Surrogate-model predictions

Compound	Space group	Case	Functional	Remark	Result
rutile GeO2	P42/mnm	interstitial Cr next to interstitial Cu	ML-DFT-HSE06	shallow levels aren't counted	transition level above valence band (+4/+3) 1.04 eV
bixbyite In2O3	Ia-3	Si on O's site next to interstitial H	ML-predicted DFT-HSE06	-	binding energy (positive if they attract) (Fermi level at the host's own trapped hole's level) -1.51 eV
wurtzite aluminium nitride	P63mc, No. 186	N self-interstitial paired with a La substitutional on Al (N_i–La_Al)	ML-DFT-HSE06	-	binding energy (positive if they attract) (La_Al(0) + N_i(+2) → La_Al–N_i(+2)) 0.41 eV
4H-carborundum	-	Ge substitutional on Si paired with a Ge substitutional on C (Ge_Si–Ge_C)	estimated DFT-HSE06	shallow levels aren't counted	transition level above valence band (+1/0) 0.37 eV
HfZrO4	Pc	In on Zr's site next to Ti on Zr's site, an ordered alloy	ML-estimated DFT-HSE06	-	binding energy (positive if they attract) (Fermi level at the host's own trapped hole's level) 0.08 eV
monoclinic zirconium oxide	-	Ta substitutional on Zr paired with a Ga substitutional on O (Ta_Zr–Ga_O)	estimated DFT-HSE06	-	binding energy (positive if they attract) (Ga_O(0) + Ta_Zr(+1) → Ga_O–Ta_Zr(+1)) 0.58 eV
tin(II) oxide	P4/nmm, No. 129	interstitial Lu diffusion, tetragonal, q=+3	estimated DFT-HSE06	-	migration barrier 1.03 eV
zincblende gallium monoarsenide	-	Ga vacancy paired with an Ag substitutional on Ga (V_Ga–Ag_Ga)	ML-predicted DFT-HSE06	-	binding energy (positive if they attract) (Ag_Ga(-2) + v_Ga(-2) → Ag_Ga–v_Ga(-4)) -0.54 eV
zincblende Si0.5Ge0.5	-	O substitutional on Ge paired with an I substitutional on Si (O_Ge–I_Si), an ordered alloy	ML-DFT-HSE06	shallow levels aren't counted	transition level above valence band (+2/+1) 0.06 eV
zinc(II) sulfide	F-43m, No. 216	diffusion of S-site F via S vacancies, zinc-blende, q=+3	surrogate DFT-r2SCAN	-	migration barrier 1.63 eV
cubic yttrium(III) oxide	-	S substitutional on O paired with an Al substitutional on Y (S_O–Al_Y)	estimated DFT-HSE06	shallow levels aren't counted	transition level above valence band (+2/0) 1.97 eV
tantalum(IV) carbide	Fm-3m, No. 225	diffusion of C-site Fe via C vacancies, rock-salt	estimated DFT-r2SCAN	-	migration barrier 5.52 eV
diamond (carbon)	-	substitutional Be atom paired with a substitutional Au atom (Be_C–Au_C)	ML-predicted DFT-HSE06	-	binding energy (positive if they attract) (between neutral defects) 5.82 eV
MgO	Fm-3m	vacancy of Mg next to interstitial Ni	ML-estimated DFT-HSE06	shallow levels aren't counted	transition level above valence band (+2/+1) 0.43 eV
zincblende zinc monoselenide	-	C interstitial defect paired with a C substitutional on Zn (C_i–C_Zn)	estimated DFT-HSE06	shallow levels aren't counted	transition level above valence band (-1/-2) 2.27 eV
cubic cadmium(II) telluride	-	O substitutional on Te paired with a Br substitutional on Te (O_Te–Br_Te)	ML-DFT-HSE06	-	binding energy (positive if they attract) (between neutral defects) 0.16 eV
monoclinic HfO2	P21/c	As on O's site next to C on Hf's site	ML-estimated DFT-HSE06	shallow levels aren't counted	transition level above valence band (+7/+5) 0.72 eV
sapphire (aluminium oxide)	-	K interstitial defect paired with a B substitutional on Al (K_i–B_Al)	ML-estimated DFT-HSE06	shallow levels aren't counted	transition level above valence band (+2/+1) 0.64 eV
alpha-quartz silicon(IV) oxide	-	Si vacancy paired with a Si-on-O antisite (V_Si–Si_O)	ML-DFT-HSE06	-	binding energy (positive if they attract) (between neutral defects) 9.44 eV
CaF2	Fm-3m	Hf on Ca's site next to interstitial vanadium (V, which isn't a vacancy)	ML-estimated DFT-HSE06	-	binding energy (positive if they attract) (Fermi level at the conduction band's bottom) 0.9 eV
antiferrodistortive strontium titanium oxide	-	Sb substitutional on Ti paired with an In substitutional on Sr (Sb_Ti–In_Sr)	estimated DFT-HSE06	shallow levels aren't counted	transition level above valence band (+2/0) 3.31 eV
ceria (cerium(IV) oxide)	-	Sn substitutional on Ce paired with a Sb substitutional on Ce (Sn_Ce–Sb_Ce)	surrogate DFT-HSE06	shallow levels aren't counted	transition level above valence band (-1/-2) 3.35 eV
beta-trisilicon tetranitride	-	Ta substitutional on Si paired with a Li substitutional on Si (Ta_Si–Li_Si)	ML-estimated DFT-HSE06	-	binding energy (positive if they attract) (Li_Si(-2) + Ta_Si(+1) → Li_Si–Ta_Si(-1)) 1.74 eV
ZB indium monophosphide	-	Sn substitutional on In paired with a Ga substitutional on P (Sn_In–Ga_P)	surrogate DFT-HSE06	shallow levels aren't counted	transition level above valence band (+2/+1) 0.14 eV